formula, symmetry, theory, result
Fe3Sn4Mo3Ru2Rh2, P2/m, "ML-r2SCAN, quasi-harmonic to first order", mean linear thermal expansion at 300 K by r2SCAN 9 10⁻⁶/K
Ta6AlGe, Pm-3, ML-r2SCAN, mean linear thermal expansion at 300 K 7 ppm/K
Y2Ir2In3 intermetallic, C2/m, "ML-r2SCAN, quasi-harmonic to first order", mean linear thermal expansion at 300 K by r2SCAN 11 10⁻⁶/K
Hf3InN, P3m1, "ML-r2SCAN, quasi-harmonic to first order", mean linear thermal expansion at 300 K by r2SCAN 7 10⁻⁶/K
sodium zinc chloride (NaZnCl3), C2/c, "ML-r2SCAN+rVV10, quasi-harmonic to first order", mean linear thermal expansion at 300 K by r2SCAN 30 10⁻⁶/K
radium thallium platinum oxide (RaTl4Pt2O12), P-31m, "ML-r2SCAN, quasi-harmonic to first order", mean linear thermal expansion at 300 K by r2SCAN 7 10⁻⁶/K
hafnium(IV) nitride, Pbam, "ML-r2SCAN, quasi-harmonic to first order", mean linear thermal expansion at 300 K by r2SCAN 7 10⁻⁶/K
gadolinium tin oxide (Gd2SnO5), Pnma, ML-r2SCAN, mean linear thermal expansion at 300 K 7 ppm/K